Surrogate-model predictions for possibly hypothetical materials.

When the (0001) YSb₂Te surface in R3m is calculated with ML-r2SCAN+rVV10, the surface energy σ is 0.2 J m⁻². We ran ML-r²SCAN on Ba3Sr3Ca2Zn4 in P4mm and found that its estimated E_gap is 0.0 eV. We ran ML-HSE06+SOC on the InP/ZnₓCd₁₋ₓS (x = 0.375) heterojunction, coherently strained to (001)-oriented InP (remark: this method failed a lab check) and found that its ΔE_c (Zn₀.₃₇₅Cd₀.₆₂₅S relative to InP) is 0.0 eV. When the amorphous ZrO₂/largely disordered CaNb interface is calculated with ML-r²SCAN (remark: a learned potential made the glass; this method failed a lab check), the effective work function is 3.5 eV. We ran ML-r2SCAN+D3 on amorphous Ge37As10Te53 (remark: a learned potential made the glass) and found that its energy of formation is 0.1 eV per atom. When the neutral point defect V_Ir in IrYB in P6̄m2 (Ir-rich chemical potentials) is calculated with ML-r²SCAN, the formation energy is 2.3 eV. We ran ML-r2SCAN+rVV10 on the (103) BiHgSb surface in P2₁/m and found that its E_vac − E_F is 4.1 eV. When Sn₃O₃N₂ in Cmcm is calculated with ML-r²SCAN, the isotopically pure average lattice thermal conductivity at 300 K (r2SCAN, BTE) is 22 W/mK. When N-terminated diamond (110) covered by Pd is calculated with ML-r2SCAN with HSE06 band edges (remark: this method failed a lab check), the electron barrier height is 2.4 eV. We ran ML-r²SCAN on Zn₅Mg₇Y in Imm2 and found that its modulus of elasticity in shear is 42 GPa. We ran ML-r2SCAN+rVV10 on a cubic PrN (100)/cubic AlAs (100) stack (remark: this method failed a lab check) and found that its interface separation energy is 1.6 J m⁻². When a 1T-PtTe₂ (0001) contact on rhombohedral SrCN₂ (011̄2) is calculated with ML-r2SCAN+rVV10 with HSE06 band edges (remark: this method failed a lab check), the electron barrier height is 3.4 eV. When Cd₂SeTe (110) covered by WIr is calculated with ML-r2SCAN with HSE06 band edges (remark: this method failed a lab check), the electron barrier height is -0.3 eV. When the (112̄1) Y₄K₂O₇ surface in P3̄1m is calculated with ML-r2SCAN+rVV10, the surface energy σ is 1.1 J m⁻². We ran ML-r2SCAN+rVV10 on Ru (0001) on top of SrO-ended cubic perovskite-type SrTiO₃ (001) (remark: this method failed a lab check) and found that its work of interfacial separation per unit area is 0.9 J m⁻². We ran ML-r2SCAN+rVV10 on H₁₀B₂N₂ in Pc and found that its average electron effective mass is 1.3 m₀. We ran ML-r2SCAN+rVV10 with HSE06 band edges on a cubic BaTe (100)/rhombohedral NaErS₂ (101̄4) junction (remark: 4f levels left out) and found that its ΔE_v (BaTe relative to NaErS₂) is 1.0 eV. When the (110) BaO₂ surface in C2/c (from the bulk band edges) is calculated with ML-HSE, the VBM depth below vacuum is 4.8 eV. We ran ML-RPBE on the (001) SnNi₂ surface in Pnma and found that its surface energy σ is 1.0 J m⁻². We ran ML-r2SCAN+rVV10 with HSE06 band edges on a cubic Rb₂S (111)/cubic Si (111) junction and found that its ΔE_v (Rb₂S relative to Si) is -0.5 eV. When La₂IrTeS₂ in R3m is calculated with ML-r²SCAN, the bulk modulus is 75 GPa. When Ir (111) on top of rhombohedral trifluoride-type AlF₃ (011̄2) is calculated with ML-r2SCAN+rVV10 (remark: this method failed a lab check), the work of interfacial separation per unit area is 0.4 J m⁻². When amorphous Hf55Al34P11 oxide is calculated with ML-r2SCAN with HSE06's shift (remark: a learned potential made the glass; this method failed a lab check), the estimated E_g (Tauc) is 5.8 eV. When Ti4GeSi7 in I212121 is calculated with ML-r²SCAN, the average linear thermal expansivity at T = 300 K is 10 10⁻⁶/K.